Calculated results with some random noise added

When a pair made of fluorine incorporated on the oxygen sublattice and the oxygen vacancy in α-quartz SiO2 [P3221] is calculated with approximate DFT-HSE06, the acceptor ionization energy (0/−) is 5.71 eV.

When a pair made of tin incorporated on the hafnium sublattice and nitrogen at an interstitial site in m-HfO2 is calculated with approximate DFT-HSE06, the (−/3−) level relative to the valence band maximum is 3.25 eV.

When Al on Si's site next to Al on Si's site in 4H-SiC [P63mc] is calculated with approximate DFT-HSE06, the acceptor ionization energy (0/−) is 0.12 eV.

When a pair made of calcium incorporated on the lanthanum sublattice and nitrogen incorporated on the oxygen sublattice in rhombohedral LaAlO3 is calculated with approximate DFT-HSE06, the (−/2−) level relative to the valence band maximum is 2.45 eV.